This document contains no calculations or measurements, only machine-learned estimates of what each named method would give. Some random noise has been added.

In the estimated r2SCAN description of Sn on a host lattice site at the junction of HfMo2 and Si(001) (remark: an idealized interface), the energy of segregation (dopant at the optimal interface site minus dopant in the semiconductor) is about -0.85 eV.
Result for a substitutional N atom at the plane of contact between La and Si(001) (remark: an idealized interface), estimated r2SCAN level, bulk-to-interface transfer energy (dopant energy at the best interface site minus that in the semiconductor): about -4.14 eV.
Note on the W_i defect paired with an interstitial B atom at nearest-neighbour distance in germanium: defect-pair binding energy (all species neutral, positive for attraction) with estimated HSE06 is 1.7 eV.
What does estimated HSE06 give for the interstitial trapping energy of O at an interstitial site attached to the vacancy-dopant cluster Sb2V in Ge (Fd-3m) (remark: all defects neutral)? 1.8 eV.
In the estimated HSE06 description of one N atom in place of a host Si atom directly beside O occupying one Si site in SiGe, ordered as zinc blende (the real alloy is random), the binding energy (energy released when two neutral defects form a neutral pair) is 1.05 eV.
Estimated r2SCAN puts the dopant segregation energy for a single Ru interstitial at the buried interface of PdSn4 (relaxed from COD 1536196)-covered Si(110) (remark: an idealized interface) at -1.2 eV.
The estimated r2SCAN number for the bulk-to-interface transfer energy (dopant energy at the best interface site minus that in the semiconductor) of an interface between Mo3Ge and Ge(111) containing substitutional In (remark: an idealized interface) is -0.85 eV.
For InGaZnO4 with the Br-on-O substitution sitting right next to Ag at an interstitial site, estimated HSE06 gives the binding energy (separated minus paired, all defects neutral) as about -0.50 eV.
Modelling the Pt(001)/delafossite-type PtCoO2(01-12) interface after the addition of 4.3e14 atoms/cm² of Ti (remark: not checked against measurements) with estimated r2SCAN, one finds that the film-substrate work of separation (including relaxation, with the impurity remaining on the surface where it is more stable) is 2.0 J/m².
The estimated r2SCAN result for the best-site segregation energy (interface minus semiconductor interior) of an interstitial Au atom placed at the LaGe-on-SiGe(110) interface (remark: an idealized interface) is -3.3 eV.
Estimated HSE06 association energy (energy released on pairing, with all species neutral) for a defect pair in monolayer MoTe2 with Be on the Te sublattice next to the H_Mo substitutional defect: about 1.6 eV.
The impurity-modified work of separation obtained with estimated r2SCAN for the Cr(110)/A-type sesquioxide-type La2O3(0001) boundary decorated with a sheet density of 3.7e14 B atoms per cm² (remark: not checked against measurements) is 1.9 J/m2.
For reference, the estimated r2SCAN segregation energy (final minus initial energy as the dopant leaves the semiconductor interior for the best interface site) for one Be atom in place of a host Si atom placed at the W-on-Si(110) interface (remark: an idealized interface) is -1.5 eV.
The neutral-pair binding energy that estimated HSE06 assigns to the nearest-neighbour pair of one In atom in place of a host Ge atom and Cr substituting for Ge in Ge (Fd-3m) is about -0.2 eV.
Within the estimated HSE06 approximation, the defect binding energy (pair and separate parts all uncharged, positive means bound) for a defect pair in zinc-blende ZnS with Nb at an interstitial site next to one Cr atom in place of a host Zn atom takes the value 3.1 eV.
